Estimates from a network trained on simulations for materials that may not exist (not simulated directly).

Crystal & Space group & Method & Refractive-index anisotropy at 589 nm \\
\hline
Bi$_{2}$YFr$_{3}$S$_{6}$ & C2/m & ML-r2SCAN shifted to the HSE06 gap with spin–orbit coupling & 0.31 \\
Pd$_{3}$Cd$_{2}$O$_{8}$ & P4bm & ML-r2SCAN+U shifted to the HSE06 gap & 0.133 \\
Pb$_{2}$MoP$_{3}$O$_{11}$ & P2$_{1}$/c & ML-r2SCAN+U shifted to the HSE06 gap & 0.026 \\
CuLaBr$_{2}$ & P6$_{3}$/mmc & ML-r2SCAN+rVV10 shifted to the HSE06 gap & 0.45 \\
MnInTeO6 & C2/c & ML-r2SCAN+U shifted to the HSE06 gap & 0.243 \\
InAuS$_{2}$ & P6$_{3}$/mmc & an ML model of an independent-particle absorption spectrum (r2SCAN, shifted to HSE06's gap) & 0.35 \\
Sn$_{5}$La$_{12}$S$_{28}$ & P1 & ML-r2SCAN shifted to the HSE06 gap & 0.027 \\
Li4CoCrO6 & C2 & ML-r2SCAN+U shifted to the HSE06 gap & 0.45 \\
Ga$_{3}$LiCl$_{6}$ & P2$_{1}$/c & ML-r2SCAN+rVV10 shifted to the HSE06 gap & 0.0222 \\
Sc$_{4}$BaSb$_{2}$O$_{12}$ & I4/m & ML-r2SCAN+U shifted to the HSE06 gap & 0.040 \\
MoTiBa$_{2}$O$_{6}$ & P2$_{1}$/c & ML-r2SCAN+U shifted to the HSE06 gap & 0.39 \\
LaDy3V4O16 & C222 & ML-r2SCAN shifted to the HSE06 gap & 0.161 \\
NiCu$_{2}$FeRb$_{2}$O$_{6}$ & P-1 & ML-r2SCAN+U shifted to the HSE06 gap & 1.09 \\
Sr2CuTeO6 & I4/m & ML-r2SCAN shifted to the HSE06 gap & 0.098 \\
In2Ag2TeS3 & P41212 & ML-r2SCAN shifted to the HSE06 gap & 0.082 \\
ordered Hf$_{1.5}$Ti$_{1.5}$TaO$_{8}$ & P1 & ML-r2SCAN+U shifted to the HSE06 gap & 0.35 \\
CdCe$_{2}$CaNa$_{2}$Br$_{12}$ & P-31c & ML-r2SCAN+U shifted to the HSE06 gap & 0.0202 \\
NbAlMg$_{2}$O$_{6}$ & P2$_{1}$/c & ML-r2SCAN shifted to the HSE06 gap & 0.042 \\
Mn3TiO8 & Pm & ML-r2SCAN+U shifted to the HSE06 gap & 0.241 \\
VSr$_{2}$N$_{3}$ & C2/c & ML-r2SCAN shifted to the HSE06 gap & 0.164 \\
NbFr$_{2}$SCl$_{5}$ & I4mm & ML-r2SCAN+rVV10 shifted to the HSE06 gap & 0.174 \\
TaBi$_{2}$LaO$_{7}$ & Imma & ML-r2SCAN shifted to the HSE06 gap & 0.060 \\
Sr2V(CO3)F5 & P21/c & ML-r2SCAN+U shifted to the HSE06 gap & 0.123 \\
GaO$_{3}$H$_{3}$ & R-3 & ML-r2SCAN shifted to the HSE06 gap & 0.0071 \\